Surrogate-model predictions

crystal	method	remark	result
cubic HfN(100)/tetragonal Sn(110)	estimated r2SCAN+rVV10	-	work of separation per unit area 1.52 J/m²
orthorhombic Cu3Al(100)/orthorhombic CdP2(100)	estimated r2SCAN+rVV10	this method failed a lab check: work of separation	work of separation per unit area 1.25 J/m²
hexagonal TiB2(10-12)/cubic Ta(100)	estimated r2SCAN+rVV10	-	work of separation per unit area 4.53 J/m²
Re(0001) bonded to ZrO2-terminated BaZrO3(001)	estimated r2SCAN+rVV10	this method failed a lab check: a work of adhesion's change between two substrates	interface separation energy 1.42 J/m²
P63/mmc Mo2GaC(10-12) on Fm-3m ThP(100)	estimated r2SCAN+rVV10	-	work of separation per unit area 2.11 J/m²
cubic Ir(100)/cubic LaSe(100)	estimated r2SCAN+rVV10	-	work of separation per unit area 3.05 J/m²
cubic LaCd(110)/monoclinic Ni5Ge3(110)	estimated r2SCAN+rVV10	-	work of separation per unit area 2.78 J/m²
cubic Cu(110)/rhombohedral NaInSe2(10-14)	estimated r2SCAN+rVV10	this method failed a lab check: work of separation	work of separation per unit area 1.17 J/m²